Estimated by a model fitted to DFT

orthorhombic disilicon dinitride oxide [Cmc2₁], Te interstitial migration, +2 charge state; ML-estimated r2SCAN; migration barrier: 0.97 eV
diamond-cubic silicon [Fd3̄m], Br interstitial migration, -1 charge state; surrogate r2SCAN; migration barrier: 1.17 eV
La2O3 [P-3m1], I migration by the interstitial mechanism, hexagonal, charge -1; ML-estimated r2SCAN; migration barrier: 0.9 eV
zinc-blende indium phosphide [F4̄3m], Sr–vacancy pair moving on the In sublattice, -4 charge state; ML-predicted r2SCAN; migration barrier: 2 eV
monoclinic zirconia [P2₁/c], Ta interstitial migration, +3 charge state; ML-HSE06; migration barrier: 2.48 eV
polar orthorhombic hafnium oxide [Pca2₁], In–vacancy pair moving on the Hf sublattice, -5 charge state; estimated r2SCAN; migration barrier: 2.42 eV
4H-silicon carbide [P6₃mc], Mn interstitial migration, +2 charge state; surrogate r2SCAN; migration barrier: 2.65 eV
zircon-type ZrSiO₄ [I4₁/amd], Pd interstitial migration, +2 charge state; ML-estimated r2SCAN; migration barrier: 0.84 eV